1. MgBe2ZnCu2 in P1: ML-DFT-PBEsol phonon-limited resistivity at 300 K 10.3 μΩ cm
2. Ca4Mg3Cu2 in C2/m: ML-DFT-r2SCAN phonon-limited resistivity at 300 K 21.3 μΩ cm
3. Ni₃Zn in Pm-3m: ML-DFT-r2SCAN phonon-limited resistivity at 300 K 5.5 μΩ cm
4. Fe₄Cu₃Si₂Ni₃Au₂ in P3m1: ML-PBEsol + SOC phonon-limited resistivity at 300 K 17.7 μΩ cm
5. KBi5 in P6/mmm: ML-DFT-PBEsol phonon-limited resistivity at 300 K 56 μΩ cm
6. CaSb in Fm-3m: ML-DFT-PBEsol phonon-limited resistivity at 300 K 31.2 μΩ cm
7. Sc2GeC in P63/mmc: ML-DFT-r2SCAN phonon-limited resistivity at 300 K 27.0 μΩ cm
8. InPt₆Sb in P4/mmm: ML-DFT-r2SCAN phonon-limited resistivity at 300 K 36.5 μΩ cm
9. YTeS in Cmcm: ML-PBEsol + SOC phonon-limited resistivity at 300 K 28.0 μΩ cm
10. Ga₄V₂Nb in I4/mmm: ML-DFT-r2SCAN phonon-limited resistivity at 300 K 37.9 μΩ cm
11. IrPt₂La₂ in P4/mbm: ML-DFT-PBEsol phonon-limited resistivity at 300 K 46.2 μΩ cm
12. Cu₈Y₃La₉ in P-6m2: ML-DFT-r2SCAN phonon-limited resistivity at 300 K 167 μΩ cm
13. PdGa in R-3m: ML-DFT-PBEsol phonon-limited resistivity at 300 K 11.6 μΩ cm
14. PdCaBa in P2₁/c: ML-DFT-PBEsol phonon-limited resistivity at 300 K 50 μΩ cm
15. Ir₃Ag₅Cd₄ScLi in Cm: ML-DFT-r2SCAN phonon-limited resistivity at 300 K 13.6 μΩ cm
16. Ni₇Hf₁₆LaN₈ in Cmmm: ML-DFT-r2SCAN phonon-limited resistivity at 300 K 71 μΩ cm